Bi₄MoI₆O₂₄ (space group P1) by ML-r²SCAN → frequency of the highest polar LO mode 876 1/cm